# Output of a DFT surrogate for possibly hypothetical materials (not simulated directly)

Compound & Theory & GB segregation free energy [eV] \\
\hline
copper containing dissolved magnesium at 600 kelvin & ML-r²SCAN & -0.5 \\
aluminum containing dissolved phosphorus at 500 kelvin & ML-r²SCAN & -0.6 \\
Cd in Ir at 500 K & ML-r²SCAN & -0.8 \\
aluminum containing dissolved chlorine at 600 kelvin & ML-r²SCAN & -1.4 \\